# Values estimated by a neural network for known or invented materials (not simulated directly)

Q: What does ML-r2SCAN give for Ru alloyed with Fe (T = 600 K)?
A: The free energy of segregation to grain boundaries is -0.3 eV.

Task: estimate the ML-r2SCAN result for Cd in Cu at 900 K.
Answer: free energy of segregation to grain boundaries -0.5 eV

Task: estimate the ML-r2SCAN result for Al alloyed with In (T = 650 K).
Answer: free energy of segregation to grain boundaries -0.5 eV

Q: What does ML-r2SCAN give for Cu alloyed with Sb (T = 850 K)?
A: The free energy of segregation to grain boundaries is -0.7 eV.

Task: estimate the ML-r2SCAN result for Al alloyed with Sn (T = 450 K).
Answer: free energy of segregation to grain boundaries -0.7 eV

Q: What does ML-r2SCAN give for P in Ni at 900 K?
A: The free energy of segregation to grain boundaries is -1.0 eV.

Q: What does ML-r2SCAN give for Au alloyed with Ta (T = 750 K)?
A: The free energy of segregation to grain boundaries is -0.2 eV.

Q: What does ML-r2SCAN give for Nb dissolved in Co (hcp) at 500 K?
A: The free energy of segregation to grain boundaries is -0.5 eV.

Task: estimate the ML-r2SCAN result for Cu alloyed with Br (T = 650 K).
Answer: free energy of segregation to grain boundaries -1.1 eV

Q: What does ML-r2SCAN give for Ta alloyed with Ba (T = 550 K)?
A: The free energy of segregation to grain boundaries is -1.7 eV.

Q: What does ML-r2SCAN give for Au alloyed with H (T = 650 K)?
A: The free energy of segregation to grain boundaries is -0.1 eV.

Task: estimate the ML-r2SCAN result for Pt alloyed with Bi (T = 550 K).
Answer: free energy of segregation to grain boundaries -0.7 eV